Estimated by a model fitted to DFT

Within ML-estimated r2SCAN+rVV10, a Sn(100)/PdCoO$_2$(01$\bar{1}$1) stack (remark: this method has passed no lab check, and failed one on pairs that react) is found to have a work of separation of 2 J/m².

Within ML-estimated r2SCAN+rVV10, tetragonal BaS$_3$(001) on an orthorhombic Sc$_2$Te$_3$(001) substrate is found to have a work of separation of 0.5 J/m².

Within ML-estimated r2SCAN+rVV10, α-Al(111) on an orthorhombic Ag$_2$SO$_4$(001) substrate (remark: this method failed a lab check: work of separation) is found to have a work of separation of 1.6 J/m².

fcc Pt(100) on a cubic ZnSe(110) substrate was studied in ML-estimated r2SCAN+rVV10 (remark: this method failed a lab check: work of separation), where its work of separation equals 2.1 J/m².